Task: estimate the ML-r2SCAN result for As/S site exchange in Sc$_5$As$_4$S [Immm, #71] (charge: 0).
Answer: total energy change on exchanging the positions of two nearby atoms -0.07 eV

Q: What does ML-r2SCAN+rVV10 give for amorphous Sn47In31Al22 oxide (remark: a learned potential made the glass)?
A: The E-modulus is 127 GPa.

Task: estimate the ML-HSE06 result for Bi24OsTe7S48 [P1].
Answer: predicted band gap E$_g$ 1.10 eV

Q: What does an ML model of the study of adsorption in HSE06 (starting from r2SCAN's structures) give for LaLiS$_2$O$_8$ (100) [P$\bar{1}$, #2]?
A: The E$_{ads}$ of NH$_3$ (HSE06) is -1.08 eV.